a-Gd₂O₃ on top of 1L WS₂ by ML-r2SCAN with hybrid band edges (remark: a learned potential made the glass; this method failed a lab check) => CBO (Gd₂O₃ − WS₂) 2.95 eV
KBaGaB₄Te₃S₆(1 1 0) slab (#4) by an ML model of the study of adsorption in HSE06 (starting from r2SCAN's structures) => ΔE_O* (HSE06) 0.85 eV
amorphous GeO₂-HfO₂ (molar ratio 72:28) by ML-r2SCAN+rVV10 (remark: a learned potential made the glass) => E_form -2.25 eV per atom
amorphous Pb58Ni42 oxide by ML-r2SCAN+rVV10 (remark: a learned potential made the glass) => mass density 7.80 g/cc